ML-r²SCAN predicts that Ag2Zn3Sc in Pmc21, #26 has a R(450 nm) of 57 %.
ML-r²SCAN predicts that MgHf3O in Cmcm, #63 has a R(450 nm) of 50 %.
ML-r²SCAN gives In3RuSr in Pnma, #62 a R(450 nm) of 49 %.
ML-r²SCAN gives Ta4TiB6 in Pmmn, #59 a R(450 nm) of 47 %.